Surrogate-model predictions

A Li-on-Al substitution next to an Y-on-Al substitution in alpha-Al2O3 was studied in ML-estimated HSE06 (remark: shallow levels aren't counted), where its transition level below conduction band (+1/0) equals 7.28 eV.
Within ML-HSE06, a Si-on-Hf substitution next to a Mn interstitial defect in polar orthorhombic HfO2 (space group Pca2_1) is found to have a binding energy (positive if they attract) (Si_Hf(0) + Mn_i(+1) → Si_Hf–Mn_i(+1)) of 1.4 eV.
Within surrogate HSE06, a Be-on-Si substitution next to a Ni-on-C substitution in 4H-SiC is found to have a binding energy (positive if they attract) (Fermi level at the valence band's top) of 3.5 eV.
Diffusion of Si-site Ru via Si vacancies in Si (net charge 0) was studied in surrogate HSE06, where its migration barrier equals 1.81 eV.
Within ML-estimated HSE06, a Mg-on-Ga substitution next to a Nb-on-Ga substitution in GaN (remark: shallow levels aren't counted) is found to have a transition level above valence band (+1/0) of 2.54 eV.
Interstitial C next to interstitial Li in alpha-quartz SiO2 (space group P3221) was studied in ML-HSE06, where its binding energy (positive if they attract) (Fermi level at the conduction band's bottom) equals 1.6 eV.